Estimated by a model fitted to DFT

Task: estimate the ML-predicted HSE06 result for antimony substituting for gallium beside nitrogen replacing a phosphorus atom in zinc-blende GaP (space group F-43m) (remark: shallow levels aren't counted).
Answer: ε(+2/0) − E_V 0.93 eV

Q: What does surrogate HSE06 give for a complex of a Cl interstitial and an extra, interstitial Cr atom in 4H-SiC (remark: shallow levels aren't counted)?
A: The thermodynamic charge transition level (+2/+1) from the valence band is 1.52 eV.

Q: What does surrogate HSE06 give for the nearest-neighbour pair of the La_Be substitutional defect and interstitial Cl in wurtzite BeO (space group P63mc) (remark: shallow levels aren't counted)?
A: The transition level above valence band (-2/-4) is 9.46 eV.

Task: estimate the surrogate HSE06 result for the nearest-neighbour pair of one Si atom in place of a host Zr atom and Al at a site normally held by Hf in Hf0.5Zr0.5O2 in hafnia's polar orthorhombic form, with Hf and Zr in alternate (001) planes (remark: shallow levels aren't counted).
Answer: -1/-3 thermodynamic level (from VBM) 5.26 eV